Estimates, from a fitted model

Columns: ML-estimated isotropic shear modulus [GPa]; ML-estimated bulk modulus B [GPa]; ML-estimated average volume per atom [Å^3]; ML-estimated formation enthalpy per atom [eV/atom]
Ca4P2S, 34.1 53 24.3 -1.61
Ga2Sb4S9, 15.9 26.1 24.2 -0.48
KMnH3, 21.6 30.1 13.61 -0.20
Mg1.86Sr0.14Ge, 44.4 53 22.2 -0.39
Mn0.96Al0.04O1.984H0.019, 89 177 9.85 -1.87
Cd0.2Zn1.8Si0.49Sn0.5Sb0.01, 32.9 63 19.60 -0.01
Hf3Ni2, 45.8 135 17.50 -0.41
Rb2Sm2TmTaO8, 53 102 15.76 -3.30
Ca3Ga, 13.7 27.0 33.6 -0.31
Ti6GaSiN4, 124 207 11.57 -1.46
Ca2.99Co0.01Fe1.96Al0.04Si3O12, 89 156 10.95 -2.99
CuAl0.31Cr0.69O2, 68 166 10.65 -1.93
HfMgGeCO7, 50 119 12.70 -2.59
Tb3Yb2Sn3Hg4Pd3, 32.0 78 22.3 -0.79
CaGeN2, 64 126 13.22 -0.84
Mn5Ge2, 56 77 13.59 -0.16